Estimates, from a fitted model

Columns: ML-estimated highest phonon frequency [cm^-1]; ML-estimated total thermal conductivity [W/(cm K)]
AsO₄Rb₃ | 813, 0.0126
TiAlBi₀.₉₆Sm₀.₀₄PbO₆ | 819, 0.0169
GdMn₂SbSe₆ | 231, 0.0082
calcium cobalt molybdenum oxide (Ca₃CoMoO₇) | 800, 0.0204
potassium gadolinium iodide (KGdI₄) | 155, 0.0059
manganese gallium oxide (MnGaO₃) | 709, 0.065
Ba₃O₉P₂Sr | 1041, 0.0179
TlBaH8O7 | 3052, 0.0114